# Neural-network predictions for possibly hypothetical materials (not calculations)

compound; space group; system; theory; result
As2S6Sn3; P-3; (0001) surface; ML-RPBE; ΔE_ads(OH) at the RPBE level 1.02 eV
LaOSb; C2/m; (10-1) surface; an ML model of the study of adsorption in HSE06 (starting from r2SCAN+rVV10's structures); E_ad of H using HSE06 0.15 eV
PtCuZn2; P4/mmm; (110) surface; an ML model of the study of adsorption in HSE06 (starting from r2SCAN's structures); E_ad of S using HSE06 -1.10 eV
AuB6Ir4Pt; P321; (0001) surface; an ML model of the study of adsorption in HSE06+D4 (starting from r2SCAN's structures); HSE06-D4 adsorption energy of OH -0.05 eV
CoFePSb; I4/mmm; (001) surface; ML-RPBE; ΔE_ads(OH) at the RPBE level 0.45 eV
AsPt8; I4/mmm; (001) surface; an ML model of the study of adsorption in HSE06+D4 (starting from r2SCAN's structures); hydrogen adsorption energy E_ads at the HSE06-D4 level -0.69 eV
NbCo6Al3; P21/m; (10-1) surface; ML-RPBE; E_ads(H) from RPBE -0.62 eV
C2PbTi3; P6_3/mmc; (11-23) surface; ML-RPBE; E_ads(O) from RPBE -2.04 eV